GaZnSr [P4/nmm] | ML-r2SCAN | bulk modulus 39 GPa
SnNi4La [Cmmm] | ML-r2SCAN+rVV10 | bulk modulus 140 GPa
MgB4O7 [Iba2] | ML-r2SCAN | bulk modulus 214 GPa
Ir4Zn2La3Ba3 [C2/m] | ML-r2SCAN | bulk modulus 37 GPa